compound & symmetry & case & method & remark & ionization energy [eV] \\
\hline
AuAgSrF8(11-20) slab & P63/m, hexagonal & from the bulk band edges & ML-r²SCAN & - & 8.80 \\
AlInZn4As2Se4(2 1 0) slab & C2, monoclinic & from the bulk band edges & ML-r²SCAN & - & 5.65 \\
Bi2BaF8(1 1 0) slab & C2/m, monoclinic & from the bulk band edges & ML-r²SCAN & - & 7.00 \\
MnZnLa2O6(0 1 0) slab & P21/c, monoclinic & from the bulk band edges & ML-r²SCAN & - & 6.13 \\
inverse spinel Mn2NiO4(0 1 0) slab & Imma, orthorhombic & from the bulk band edges & ML-r²SCAN+U & - & 5.05 \\
Al2MgSe4(0 0 1) slab & P-42m, tetragonal & from the bulk band edges & ML-HSE06 & - & 6.27 \\
MoCaBa2O6(0 0 1) slab & I4/m, tetragonal & from the bulk band edges & ML-r²SCAN & - & 4.87 \\
Ni2SbAu4BrF18(0 0 1) slab & P21/c, monoclinic & from the bulk band edges & ML-HSE06 & - & 9.12 \\
ZnGeSiO5(0 0 1) slab & P21, monoclinic & from the bulk band edges & ML-HSE06 & - & 9.43 \\
Y2MgZrO6 & P21/c & (21-1) surface, from the bulk band edges & ML-HSE06 & - & 7.50 \\
BiAgRbBr6(2 0 -1) slab & C2, monoclinic & from the bulk band edges & ML-HSE06 & - & 7.11 \\
Se2Br(3 0 1) slab & Pnma, orthorhombic & from the bulk band edges & ML-HSE06 & - & 6.11 \\
BeNiSe2(1 0 0) slab & Pna21, orthorhombic & from the bulk band edges & ML-r²SCAN & - & 5.57 \\
MgOHF(1 0 1) slab & Pnma, orthorhombic & from the bulk band edges & ML-HSE06 & - & 7.83 \\
LuBa2LiH4O2(1 0 1) slab & P4/mmm, tetragonal & from the bulk band edges & ML-HSE06 & - & 4.33 \\
DyAsO4 & I41/amd & (100) surface, from the bulk band edges & ML-r²SCAN & 4f levels left out & 8.32 \\